Properties predicted by machine learning for materials that may not exist (not simulated directly).

ML-r²SCAN+rVV10 with HSE06 band edges run on Pt3Ge(101)/Cd2GeAs4(001), fit 3 (remark: this method failed a lab check) finished: electron barrier = 0.61 eV
ML-r²SCAN run on Sr7PdF16 (R-3m), (0001) facet finished: surface energy = 0.43 J/m²
ML-r²SCAN run on Y5CuS4 (C2/m) finished: predicted band gap = 0.00 eV
ML-r²SCAN with HSE06 band edges run on Y2WO6 (P212121), zirconium-on-yttrium substitution (Zr(Y)) (remark: further charges may be stable) finished: transition level above valence band (+1/0) = 3.94 eV
ML-HSE run on La3InO6 (R-3) (remark: without LO-TO splitting) finished: highest zone-center phonon = 568 cm⁻¹
ML-r²SCAN run on KNa2PbF8 (P2/m) finished: hole mass = 20.4 m_e
ML-r²SCAN+rVV10 run on Ga5GeSb3Te (Cm), (110) surface, from the bulk band edges finished: ionization energy = 4.66 eV
ML-r²SCAN+rVV10 run on KSiAsS4 (P21/m) finished: electron effective mass = 0.86 electron masses
ML-r²SCAN run on CoNi3Zn (P21/m) finished: predicted band gap = 0.00 eV
ML-r²SCAN run on crystalline W3AlN4–amorphous HfO2 interface, with 4.5 O/nm² at the interface (remark: a learned potential made the glass) finished: unrelaxed work of separation = 4.77 J/m²
ML-HSE run on BeC4O4·4H2O (Cmcm) finished: predicted band gap = 4.53 eV
an ML model of a dielectric-dependent hybrid + spin-orbit coupling run on KNb0.5Sb0.5O3/KTaO3 on Ba0.5Pb0.5Sn0.5Ti0.5O3(001) (remark: this method failed a lab check) finished: electron barrier from the first layer into the second = -0.46 eV